Note: every value here is a machine-learned estimate of the named method's result; none was calculated or measured. Some random noise has been added.

ML-r2SCAN | an extra S atom between lattice sites at the plane of contact between amorphous Zr0.9Y0.1O1.95 and Si(001) (remark: an idealized interface; a learned potential made the glass) | bulk-to-interface segregation energy | -2.76 eV
The ML-r2SCAN functional places the interfacial dopant segregation energy for the ErGa2/SiGe(001) interface with Mn at an interstitial site (remark: an idealized interface) at -2.39 eV.
ML-r2SCAN predicts the minimum segregation energy (interface minus semiconductor interior, at the most favourable site) for a single B interstitial at the plane of contact between Ta5B6 and Si(110) (remark: an idealized interface) to be -3.4 eV.
The ML-r2SCAN segregation energy (dopant energy at the best interface site minus that inside the semiconductor) for the N_Si substitutional defect at the buried interface of V3Ge (relaxed from COD 1538974)-covered SiGe(110) (remark: an idealized interface) is -2.9 eV.
Q: What is the ML-r2SCAN interface segregation energy for C substituting for Si at the plane of contact between amorphous Sn0.6Zn0.4O1.6 and Si(001) (remark: an idealized interface; a learned potential made the glass)? A: -0.8 eV.
As for substitutional N where YIr meets Si(001) (remark: an idealized interface), the interface segregation energy (referenced to the dopant inside the semiconductor, negative if the best interface site attracts it) with ML-r2SCAN comes out at -2.00 eV.
The ML-r2SCAN segregation energy per dopant atom for a single Ru interstitial at the plane of contact between Nb and Si(001) (remark: an idealized interface) is -2.28 eV.
Going by ML-r2SCAN, the segregation energy (dopant energy at the best interface site minus that inside the semiconductor) for Cl at an interstitial site at the interface of SiGe(110) with an overlayer of LaGe (remark: an idealized interface) should be about -4.7 eV.
[ML-r2SCAN] The interfacial segregation energy for one Fe atom in an interstitial position at the Hf3Rh5/Ge(001) interface (remark: an idealized interface) is -2.6 eV.
Our ML-r2SCAN estimate of the interfacial segregation energy (energy at the preferred interface site, taking the semiconductor interior as zero) for an interstitial Sc atom sitting between the PtGe (MnP type) film and the Si(001) surface (remark: an idealized interface) is about -2.42 eV.
Result for the La/SiGe(110) heterointerface hosting one Sc atom in an interstitial position (remark: an idealized interface), ML-r2SCAN level, segregation energy per atom (most stable interface position minus a position inside the semiconductor): -1.9 eV.
Note that the ML-r2SCAN energy of segregation (dopant at the optimal interface site minus dopant in the semiconductor) for substitutional Te placed at the amorphous Sc0.9Hf0.1O1.55-on-Si(001) interface (remark: an idealized interface; a learned potential made the glass) is -0.9 eV.
For reference, the ML-r2SCAN dopant segregation energy for an interstitial vanadium atom at an interface site in the PdTe (relaxed from COD 1538227)/Si(111) stack (remark: an idealized interface) is -1.40 eV.
